Surrogate-model predictions

{"compound": "bixbyite In2O3", "system": "complex of the F interstitial and S occupying one O site at nearest-neighbour separation", "method": "ML-estimated HSE06", "remark": "shallow levels aren't counted", "energy of the +5/+3 transition above the valence band top [eV]": 1.01}
{"compound": "diamond cubic Si", "system": "Co_i-H_i pair", "method": "ML-estimated HSE06", "binding energy (positive if they attract) (Co_i(+1) + H_i(+1) → Co_i–H_i(+2)) [eV]": -0.2}
{"compound": "monoclinic HfO2", "space_group": "P21/c", "system": "As on Hf's site next to Na on Hf's site", "method": "ML-HSE06", "remark": "shallow levels aren't counted", "-4/-6 thermodynamic level (from VBM) [eV]": 5.49}
{"compound": "low quartz (SiO2)", "system": "phosphorus at a silicon site beside iron substituting for silicon", "method": "ML-predicted HSE06", "binding energy (positive if they attract) (Fe_Si(0) + P_Si(+1) → Fe_Si–P_Si(+1)) [eV]": 0.31}
{"compound": "4H-SiC", "system": "I on the C site paired with a C vacancy with charge +1", "method": "ML-r2SCAN", "migration barrier [eV]": 4.88}
{"compound": "germanium", "system": "Ga_int, q = 0", "method": "ML-estimated HSE06", "diffusion barrier [eV]": 0.91}
{"compound": "wurtzite GaN", "system": "S on N's site next to Ti on Ga's site", "method": "estimated HSE06", "energy gain upon S_N(+1) + Ti_Ga(+1) → S_N–Ti_Ga(+2) [eV]": -0.55}
{"compound": "α-Al2O3", "space_group": "R-3c", "system": "Fe_i-H_i complex", "method": "ML-HSE06", "binding energy (positive if they attract) (Fe_i(+1) + H_i(+1) → Fe_i–H_i(+2)) [eV]": -0.16}
{"compound": "monoclinic ZrO2", "system": "Sr occupying one Zr site directly beside Ta at a site normally held by Zr", "method": "ML-estimated HSE06", "complex binding energy with E_F at mid-gap [eV]": 0.51}
{"compound": "wurtzite AlN", "space_group": "P63mc", "system": "1NN complex of Zn at a site normally held by Al with the N_i defect", "method": "estimated HSE06", "remark": "shallow levels aren't counted", "-2/-4 thermodynamic level (from VBM) [eV]": 5.42}
{"compound": "rhombohedral LaAlO3", "space_group": "R-3c", "system": "K on Al's site next to interstitial H", "method": "surrogate HSE06", "association energy for K_Al(+1) + H_i(+1) → K_Al–H_i(+2) [eV]": 0.55}
{"compound": "bulk 2H-MoS2", "system": "H atom at an interstitial site beside a Ge_Mo substitution", "method": "ML-HSE06", "binding energy for Ge_Mo(-1) + H_i(+1) → Ge_Mo–H_i(0) [eV]": 0.89}